Surrogate-model predictions

low quartz (SiO$_{2}$), V$_{Si}$-Cu$_{i}$ complex by ML-predicted HSE -> E$_{bind}$ (energy released on pairing) for (V$_{Si}$–Cu$_{i}$)$^{+}$ formed from V$_{Si}^{0}$ + Cu$_{i}^{+}$ 2.71 eV